Surrogate-model predictions

HfIr3(100) [Pm-3m] grown on Cu6Sn5(001) [C2/c]
functional: estimated r2SCAN+rVV10
work of separation: 3.8 J m-2